Learned estimates of DFT results for possibly hypothetical materials:

Calculations on NbCrO₄(1 0 0) [Cmmm] (from the bulk band edges) with ML-r2SCAN+U yield an E_vac − E_VBM of 6.68 eV.
With ML-r2SCAN, we obtain for crystalline WN/a-ZrO₂, with 4.5 O/nm² at the interface (remark: a learned potential made the glass) a work of separation with slabs frozen at the interface geometry of 4.22 J m-2.
With ML-r2SCAN with HSE06 band edges, we obtain for an Oᵢ center in SiO₂ [I4̄2d] (remark: further charges may be stable) a (+/0) level relative to the valence band maximum of 0.93 eV.
With ML-r2SCAN+rVV10, we obtain for a-In₀.₆₉Zn₀.₁₃Sn₀.₁Si₀.₀₈O₁.₅₃ (remark: a learned potential made the glass) a formation energy of -1.87 eV/atom.
Calculations on CrTaNaKO₆ [P4bm] with ML-r2SCAN yield a resistivity ρ at 300 K of 55 μΩ-cm.
With ML-r2SCAN, we obtain for a dilute Ba impurity in Rh [Fm3̄m] a solution energy relative to the elemental solute of 4.06 eV.
With ML-r2SCAN, we obtain for CdAg₂GeTe₄ [Pc] (temperature: 300) a directionally averaged lattice thermal conductivity κ_l at 300 K for a monoisotopic composition (Peierls–Boltzmann equation, r2SCAN) of 0.71 W/m·K.
With ML-r2SCAN+rVV10 with HSE06 band edges, we obtain for Pna21 BiInO3(010) on P41212 SiO2(100) a valence band offset of BiInO₃ with respect to SiO₂ of 1.95 eV.
With ML-r2SCAN with HSE06's shift, we obtain for amorphous Hf62Ni20W18 oxynitride with 6% N (remark: a learned potential made the glass; this method failed a lab check) a predicted Tauc gap of 3.84 eV.
With ML-HSE06, we obtain for Pt₁₅Co₄Sc₂La₃ [P6₃/mmc] a predicted bandgap of 0.00 eV.
With ML-r2SCAN, we obtain for ordered Ba₂.₅Sr₄.₅Cd₃O₁₀ [Cc] (T = 300 K) a k_L (no isotope scattering) of 1.59 W/m·K.
Calculations on amorphous hafnium titanium tantalum yttrium oxynitride (Ti/(Hf+Ti+Ta+Y) = 0.36, Ta/(Hf+Ti+Ta+Y) = 0.12, Y/(Hf+Ti+Ta+Y) = 0.09, N/(N+O) = 0.24) with ML-r2SCAN+rVV10 (remark: a learned potential made the glass) yield a formation energy of -3.05 eV/atom.